{"compound": "ordered SrTe0.8Se0.2", "space_group": "P-6m2", "system": "V_Te defect", "method": "ML-r²SCAN with HSE06 band edges", "remark": "further charges may be stable", "acceptor level (0/-) above Ev [eV]": 2.75}
{"compound": "amorphous Ge–Sb–Se–S (4 at.% Ge, 68 at.% Sb, 22 at.% Se and 6 at.% S)", "method": "ML-r²SCAN+D3", "remark": "a learned potential made the glass", "form. energy [eV/atom]": -0.04}
{"compound": "Mg4In4Sn", "space_group": "I4/mmm", "method": "ML-r²SCAN", "incompressibility [GPa]": 46.3}
{"compound": "amorphous As34Ga38Se28", "method": "ML-HSE06", "remark": "a learned potential made the glass", "estimated E_gap (excl. tail states) [eV]": 2.12}
{"compound": "Ir2Si(010) [Pnma]/Ga4GeO8(20-1) [C2/m] interface", "method": "ML-r²SCAN+rVV10 with HSE06 band edges", "remark": "this method failed a lab check", "φBn [eV]": 0.19}
{"compound": "Mo2N", "space_group": "P-31m", "method": "ML-r²SCAN", "average linear thermal expansion coefficient at room temperature [ppm/K]": 5.8}
{"compound": "film of tantalum(110) on Hf-terminated strontium hafnate (101)", "method": "ML-r²SCAN+rVV10 with HSE06 band edges", "φBn [eV]": 1.94}
{"compound": "Eu8Co12Ni3P13", "space_group": "I-43m", "method": "ML-r²SCAN", "estimated band gap Eg [eV]": 0.00}
{"compound": "wurtz-kesterite ZnLi2GeSe4", "method": "ML-r²SCAN", "electronic contribution to the dielectric constant": 5.39}
{"compound": "AlCoNb4Ta2", "space_group": "Pmmm", "system": "(112) facet", "method": "ML-r²SCAN", "work function φ [eV]": 4.22}
{"compound": "NbIr3(110) [Pm-3m]/InGaO3(10-12) [P63/mmc] interface", "method": "ML-r²SCAN+rVV10", "remark": "this method failed a lab check", "ideal work of separation (W_sep) [J/m²]": 2.72}
{"compound": "amorphous La0.65Si0.24Al0.11Ox", "method": "ML-r²SCAN", "remark": "a learned potential made the glass", "form. energy [eV/atom]": -3.47}
{"compound": "LuLaSrBaO6", "space_group": "P-1", "method": "ML-HSE06", "electronic contribution to the dielectric constant": 3.84}
{"compound": "IrRb2CsO4", "space_group": "Immm", "method": "ML-r²SCAN", "effective mass of electrons [m0]": 8.0}
{"compound": "barium ditelluride (112) [I4/mcm]/silver metasilicate (001) [P212121] interface", "method": "ML-r²SCAN+rVV10", "remark": "this method failed a lab check", "ideal work of separation (W_sep) [J/m²]": 1.44}
{"compound": "film of nickel(001) on ceria(110)", "method": "ML-r²SCAN+rVV10 with HSE06 band edges", "φBn [eV]": 0.87}
{"compound": "MnYCsSe3", "space_group": "Pmm2", "system": "(021) facet, from the bulk band edges", "method": "ML-r²SCAN+rVV10", "valence band maximum below the vacuum level [eV]": 4.74}
{"compound": "ordered Cd0.2Zn0.8Se", "space_group": "R3m", "system": "Tb_Cd defect", "method": "ML-r²SCAN with HSE06 band edges", "remark": "further charges may be stable; 4f levels left out", "donor level (+/0) above Ev [eV]": 1.91}
{"compound": "CuPdRuP", "space_group": "F-43m", "method": "ML-r²SCAN", "plasma frequency ωp [eV]": 4.68}
{"compound": "SnMgLi2Te4", "space_group": "I-42m", "system": "In_Sn defect", "method": "ML-r²SCAN+rVV10 with HSE06 band edges", "remark": "further charges may be stable", "donor level (+/0) above Ev [eV]": 0.22}
{"compound": "amorphous Ta0.49Si0.46Al0.05Ox", "method": "an ML model of a learned potential", "specific mass [g/cc]": 4.50}
{"compound": "Cs2BaV2O7", "space_group": "P21/c", "method": "ML-r²SCAN", "estimated band gap Eg [eV]": 4.06}
{"compound": "amorphous SiO2/HfO2 with an oxide layer of 50% Ac and 50% Tm", "method": "ML-r²SCAN", "remark": "a learned potential made the glass; this method failed a lab check; the HfO2 is largely crystalline", "gate threshold voltage shift [V]": -0.433}
{"compound": "Al0.75Ga0.25As/Cd0.5Mg0.5S on InP(110)", "method": "ML-HSE06 + SOC", "remark": "this method failed a lab check", "barrier height for electrons going from Al0.75Ga0.25As to Cd0.5Mg0.5S [eV]": -0.42}